PrCd(100) on cubic SrZrO3(100) by ML-r2SCAN+rVV10 with HSE06 band edges (remark: this method failed a lab check; 4f levels left out) -> n-type barrier height 0.39 eV
orthorhombic DyPt3Si2 [No. 74] by ML-r²SCAN -> ωp 3.38 eV
Cd0.6875Zn0.3125Se/Al0.375In0.625P heterostructure, pseudomorphic on AlAs0.875Sb0.125(001) by ML-HSE06+SOC (remark: this method failed a lab check) -> conduction band lineup (second layer measured from the first layer) 0.83 eV
Hf5Si3/GaN(0001) metal-semiconductor junction by ML-r2SCAN with HSE06 band edges (remark: this method failed a lab check) -> n-type barrier height 0.33 eV
monoclinic KSbTe2 [No. 15], antisite potassium on the tellurium sublattice (K_Te), Δμ at the growth limit of lowest defect ΔHf by ML-r2SCAN with HSE06 band edges (remark: further charges may be stable) -> energy of defect formation with the Fermi level at the gap centre 1.46 eV
MgBeSn2As4 [I-4] by ML-r2SCAN+rVV10 -> K0 62 GPa
ScRh3(110) with a KHoS2(10-14) overlayer by ML-r2SCAN+rVV10 (remark: this method failed a lab check) -> work of separation W_sep 2.00 J m⁻²
tetragonal Sr2TiGeH4O8 [No. 122], T = 300 K by ML-r²SCAN -> phonon thermal conductivity of the isotopically pure crystal 1.89 W/(m K)
monoclinic Nb4BTe5 [No. 12] by ML-r²SCAN (remark: without LO-TO splitting) -> highest phonon wavenumber at q = 0 (without LO–TO splitting) 615 1/cm
triclinic cadmium orthoborate [No. 2], T = 300 K by ML-r2SCAN+rVV10 -> phonon thermal conductivity of the isotopically pure crystal 2.29 W/(m K)
YPd8In2 [C2/m] by ML-r2SCAN+rVV10 -> K0 152 GPa
cubic ScMnGa4 [No. 216], (1 0 0) slab by ML-r²SCAN -> surface energy 0.90 J m⁻²